Surrogate-model predictions

I41/amd CaCrO4(100) on Cmcm CaSO4(100) by ML-r2SCAN+rVV10 → work of separation 0.95 J/m²
Fm-3m Na2Te(110) on P42/n Ag4SiO4(111) by ML-r2SCAN+rVV10 → work of separation 1.08 J/m²
SrS2(112) [I4/mcm] on CoO(100) [Fm-3m] by ML-r2SCAN+rVV10 → work of separation 1.07 J/m²
YRh2(111) [Fd-3m] on Pr2O2S(0001) [P-3m1] by ML-r2SCAN+rVV10 (remark: this method failed a lab check: work of separation) → work of separation 1.61 J/m²